A (010) slab of scandium aluminum antimonide (ScAl4Sb5) (space group Imm2, #44) was studied in an ML model of the study of adsorption in HSE06 (starting from r2SCAN's structures), where its H adsorption energy (HSE06) equals 0.35 eV.
The (100) surface of Na3ZnAt5 (space group I4/mcm) was studied in ML-r²SCAN, where its E_vac − E_VBM equals 5.74 eV.
Within ML-r2SCAN+rVV10, cesium tungsten nickel sulfide (Cs3W2Ni3S8) (space group C2, #5) is found to have an estimated bandgap energy of 0.29 eV.
Within ML-r²SCAN, KSrBiWO6 (space group P4_2/nnm, #134) is found to have an effective mass of electrons of 0.69 m0.
S and Sn on each other's sites in SnS2 (space group I-42d) (charge: 0) was studied in ML-r²SCAN, where its defect formation energy E_form of a closely spaced antisite pair equals 3.78 eV.
amorphous Au41B46Fe13 was studied in ML-r²SCAN (remark: a learned potential made the glass), where its dens. equals 12.19 g cm⁻³.
Within ML-r2SCAN with hybrid band edges, the 4H-SiC–a-Nb0.6Ti0.4O2.3 interface (remark: a learned potential made the glass; this method failed a lab check) is found to have a conduction band offset (CBO, Nb0.6Ti0.4O2.3 relative to 4H-SiC) of -0.24 eV.
amorphous Si47Al40Li13 oxide was studied in ML-r²SCAN (remark: a learned potential made the glass), where its static dielectric constant equals 5.77.
Within ML-r²SCAN, P9YGe2 (space group P4/mmm, #123) is found to have a B0 of 77 GPa.
amorphous Si47Ta35Al18 oxide was studied in an ML model of a learned potential, where its dens. equals 3.96 g cm⁻³.
Fm-3m SrO(100) on Fm-3m LiCl(100) was studied in ML-r2SCAN+rVV10 with HSE06 band edges, where its valence band lineup (SrO measured from LiCl) equals 1.59 eV.
Within ML-HSE06 with spin–orbit coupling, the AlGaSb (87.5% Al)–Al0.3125Ga0.6875P0.125Sb0.875 heterointerface on a (001) InP substrate (remark: this method failed a lab check) is found to have a valence band lineup (Al0.875Ga0.125Sb measured from Al0.3125Ga0.6875P0.125Sb0.875) of -0.11 eV.
Nd2BO3N (space group I4mm, #107) was studied in ML-r²SCAN, where its electronic dielectric constant equals 4.64.
Within ML-r²SCAN, Zn2Ge2As3P (space group C2) is found to have a B0 of 74 GPa.
Within ML-r²SCAN, a (100) slab of hafnium scandium nitride (Hf2Sc13N4) (space group Fd-3m, #227) is found to have a surface energy per unit area of 1.41 J/m2.
Within ML-r²SCAN, calcium palladium gold nitride (Ca6PdAu2N) (space group P2_1/c, #14) is found to have an estimated bandgap energy of 0.00 eV.